Surrogate-model predictions

Task: estimate the ML-predicted HSE06 result for a defect pair of a Sr-for-Al substitution and a Ga-for-Al substitution (SrAl–GaAl) in wurtzite aluminum nitride (remark: shallow levels aren't counted).
Answer: charge-state transition level (+/0) under the CBM 4.87 eV

Q: What does ML-HSE06 give for Hf on W's site next to N on Se's site in 2H-WSe2 (space group P63/mmc) (remark: shallow levels aren't counted)?
A: The charge-state transition level (0/−) under the CBM is 1.33 eV.

Q: What does estimated HSE06 give for Zn on Ti's site next to interstitial Be in anatase TiO2 (space group I41/amd) (remark: shallow levels aren't counted)?
A: The charge-state transition level (3+/2+) under the CBM is 3.15 eV.

Task: estimate the surrogate HSE06 result for a defect pair of the Li interstitial and a C-for-Zr substitution (Li_i–C_Zr) in monoclinic ordered Hf0.5Zr0.5O2 (space group No. 7) (alloy in an ordered configuration) (remark: shallow levels aren't counted).
Answer: charge-state transition level (3+/2+) under the CBM 4.98 eV

Task: estimate the surrogate HSE06 result for a defect pair of the Li interstitial and the Cu interstitial (Li_i–Cu_i) in monoclinic gallium(III) oxide (remark: shallow levels aren't counted).
Answer: charge-state transition level (2+/0) under the CBM 0.52 eV

Q: What does ML-estimated HSE06 give for a defect pair of an In-for-B substitution and a Ga-for-B substitution (InB–GaB) in hexagonal boron nitride (remark: shallow levels aren't counted)?
A: The charge-state transition level (+/0) under the CBM is 4.82 eV.

Q: What does surrogate HSE06 give for a defect pair of an O-site vacancy and a Mg-for-Y substitution (VO–MgY) in C-type yttria (remark: shallow levels aren't counted)?
A: The charge-state transition level (+/0) under the CBM is 1.96 eV.

Q: What does ML-estimated HSE06 give for a defect pair of the O self-interstitial and a Zr-for-Zn substitution (O_i–Zr_Zn) in monoclinic IGZO (space group No. 10) (alloy in an ordered configuration) (remark: shallow levels aren't counted)?
A: The charge-state transition level (2+/0) under the CBM is 1.23 eV.

Q: What does surrogate HSE06 give for a defect pair of the Li interstitial and a N-for-O substitution (Li_i–N_O) in rhombohedral perovskite LAO (remark: shallow levels aren't counted)?
A: The charge-state transition level (+/0) under the CBM is 3.6 eV.

Task: estimate the surrogate HSE06 result for a defect pair of a C-for-F substitution and a C-for-Ca substitution (CF–CCa) in cubic calcium fluoride (remark: shallow levels aren't counted).
Answer: charge-state transition level (7+/5+) under the CBM 7.03 eV